Machine-learning estimates, not calculations

## Zr2InN(0001) [P63/mmc] grown on Ta3B2(110) [P4/mbm]
ML-r2SCAN+rVV10 results
work of separation: 4.9 J/m2